Calculated results with some random noise added

- AlN, Hf_{Al}–V_{Al} center: approximate HSE06 (remark: v_Al can rearrange into a lower defect) complex binding energy (neutral pair from neutral constituents, energy released on pairing) 4.05 eV
- beta-Ga2O3, V_{Ga}–V_{O} center: approximate HSE06 (remark: v_Ga–v_O can rearrange into a lower defect; v_Ga can rearrange into a lower defect) complex binding energy (neutral pair from neutral constituents, energy released on pairing) 5.16 eV
- monoclinic HfO2 (space group P21/c), Al on Hf's site next to interstitial Cu: approximate HSE06 complex binding energy (neutral pair from neutral constituents, energy released on pairing) 5.15 eV
- corundum (Al2O3), C_{O}–Hf_{Al} center: approximate HSE06 (remark: C_O–Hf_Al(+5) may not be converged; the host may rearrange around C_O–Hf_Al(+5); C_O(+4) may not be converged) complex binding energy (C_{O}^4+ + Hf_{Al}^+ -> (C_{O}–Hf_{Al})^5+, energy released on pairing) -1.57 eV